Calculated results with some random noise added

approximate r2SCAN run on HfO2, -2 state of the W_Hf–V_Hf complex, polar orthorhombic finished: kinetic barrier to long-range diffusion (along [1 0 0]) = 2.92 eV
approximate HSE06 run on 3C-SiC (F-43m), complex of a single H interstitial and a single C vacancy at nearest-neighbour separation finished: pair binding energy for a Fermi level at the conduction band's bottom = 1.52 eV